* Cu2Be2GeO5 in P1, (210) facet, from the bulk band edges: ML-HSE06 hybrid DFT ionization potential 5.74 eV